Predictions of a model fitted to DFT for possibly hypothetical materials (not calculations)

When Ca2Co4ZnGe3 (#115) is calculated with ML-r²SCAN, the reflectivity at 450 nm is 49 %. When Ba2Cu2Al (#71) is calculated with ML-r²SCAN, the reflectivity at 450 nm is 47 %. We ran ML-r²SCAN on Zr2Ni6Ga (#12) and found that its reflectivity at 450 nm is 54 %. We ran ML-r²SCAN on Ti4NiAl3 (P4/mmm) and found that its reflectivity at 450 nm is 50 %. We ran ML-r²SCAN on Sc8SnAs3Te4 (#166) and found that its reflectivity at 450 nm is 35 %. We ran ML-r²SCAN on MgRhGe (#62) and found that its reflectivity at 450 nm is 45 %. We ran ML-r²SCAN on TbPt2As2 (#139) and found that its reflectivity at 450 nm is 48 %. We ran ML-r²SCAN on La3Ni8As3P7 (#123) and found that its reflectivity at 450 nm is 43 %. When Ti11W5 (#221) is calculated with ML-r²SCAN, the reflectivity at 450 nm is 50 %. We ran ML-r²SCAN on Sc2Cr3Si10SnN (#111) and found that its reflectivity at 450 nm is 51 %. We ran ML-r²SCAN on LaPtAuCo (#216) and found that its reflectivity at 450 nm is 48 %. We ran ML-r²SCAN on Sr4PbCu3 (#25) and found that its reflectivity at 450 nm is 43 %. When LaAuZn2Al (#44) is calculated with ML-r²SCAN, the reflectivity at 450 nm is 51 %. We ran ML-r²SCAN on NiAl6 (#123) and found that its reflectivity at 450 nm is 77 %. We ran ML-r²SCAN on Sr2IrIn (Amm2) and found that its reflectivity at 450 nm is 47 %. We ran ML-r²SCAN on RbZn2F6 (P-31m) and found that its reflectivity at 450 nm is 6 %.